Estimates for ideal, clean interfaces

ML-predicted r²SCAN+rVV10 run on P-6m2 LiPd(0001) on I4/mcm Mo5Ge3(100) finished: separation work = 2.5 J m-2